Machine-learning estimates, not calculations

estimated HSE06 gives Mo replacing a Zn atom beside substitutional Li on the Zn sublattice in zinc-blende ZnSe a binding energy evaluated at mid-gap of 0.45 eV. ML-estimated r2SCAN predicts that the +3 state of I_O bound to a nearest-neighbour O vacancy in ZrSiO4 (zircon-type) has a diffusion barrier of 3.11 eV. surrogate HSE06 gives substitutional Ba on the Al sublattice diffusing with a Al vacancy carrying total charge -4 in Al2O3 (R-3c) (corundum) an activation energy for migration of 2.74 eV. ML-predicted HSE06 predicts that the I_O-I_O complex in HfSiO4 (I41/amd) (remark: shallow levels aren't counted) has a transition level above valence band (+4/+3) of 0.38 eV. estimated HSE06 predicts that the Al_C-Fe_C pair in cubic diamond (C) has a binding energy (positive if they attract) (Al_C(-1) + Fe_C(-1) → Al_C–Fe_C(-2)) of -1.36 eV. ML-estimated HSE06 predicts that the +3 state of Al_i in monoclinic ZrO2 has an activation energy for migration of 2.23 eV. estimated HSE06 gives the Al_Ga-P_Ga pair in zinc-blende GaSb (F-43m) (remark: shallow levels aren't counted) a transition level above valence band (+2/0) of 0.39 eV. surrogate r2SCAN gives the -1 state of mobile interstitial Au in BAs (F-43m) (zinc-blende) a diffusion barrier of 1.22 eV. estimated HSE06 gives Nb on Zn's site next to interstitial Cu in wurtzite ZnO a binding energy (positive if they attract) (Fermi level at mid-gap) of -1.09 eV. ML-predicted HSE06 gives the Na_Si-S_N pair in orthorhombic Si2N2O a complex binding energy for total charge -1 of 2.64 eV. ML-predicted r2SCAN gives the -1 state of the N_O–V_O complex in HfO2 (monoclinic) an energy barrier for diffusion (excluding formation) of 2.98 eV. ML-predicted HSE06 predicts that As on Ga's site next to a vacancy of As in zinc-blende GaAs has a complex binding energy with E_F at the valence band's top of 0.34 eV.